Machine-learning estimates, not calculations

formula & theory & remark & work of separation [J/m²] \\
\hline
tetragonal CoPt(001)/tetragonal NbP(103) & ML-r2SCAN+rVV10 & - & 4.05 \\
tetragonal ZnF$_2$(100)/trigonal BiPO$_4$(10$\bar{1}$0) & ML-r2SCAN+rVV10 & - & 0.8 \\
trigonal HfTe$_2$(0001)/trigonal SnS$_2$(0001) & ML-r2SCAN+rVV10 & this method failed a lab check: work of separation & 0.21 \\
orthorhombic Cr$_3$C$_2$(001)/cubic CsAu(110) & ML-r2SCAN+rVV10 & this method failed a lab check: work of separation & 1.26 \\
Fd-3m ZrMo2(111) on P21/m HfSe3(001) & ML-r2SCAN+rVV10 & this method failed a lab check: work of separation & 2.71 \\
cubic NdSe(100)/trigonal Ag$_2$F(01$\bar{1}$1) & ML-r2SCAN+rVV10 & - & 1.9 \\
R-3m KErTe2(10-14) on F-43m BN(110) & ML-r2SCAN+rVV10 & - & 0.43 \\
hexagonal PbI$_2$(0001) [4H polytype]/rhombohedral NaLuS$_2$(10$\bar{1}$4) & ML-r2SCAN+rVV10 & - & 0.25 \\
orthorhombic SiSe$_2$(100)/cubic GaSb(100) & ML-r2SCAN+rVV10 & - & 0.21 \\
Fm-3m Ni(111) on Pna21 BiInO3(010) & ML-r2SCAN+rVV10 & this method failed a lab check: work of separation & 1.82 \\
cubic GaN(110)/marcasite-type OsSb$_2$(110) & ML-r2SCAN+rVV10 & - & 1.65 \\
fcc Co(110)/rhombohedral Bi(01$\bar{1}$2) & ML-r2SCAN+rVV10 & - & 2.49 \\